Values estimated by a neural network for real and hypothetical materials:

Calculations on amorphous Y66Se34 oxide with ML-DFT-r2SCAN (remark: a learned potential made the glass) yield an estimated band gap (tail states included) of 3.52 eV. With ML-r2SCAN+D3, we obtain for a-Ge–As–Se (32 at.% Ge, 11 at.% As and 57 at.% Se) (remark: a learned potential made the glass) an estimated gap without tail states of 1.58 eV. Calculations on amorphous As50Sb50 with ML-r2SCAN+D3 (remark: a learned potential made the glass) yield an estimated gap without tail states of 1.15 eV. Calculations on a-Ge–Te (13 at.% Ge and 87 at.% Te) with ML-DFT-HSE06 (remark: a learned potential made the glass) yield an estimated gap without tail states of 1.19 eV.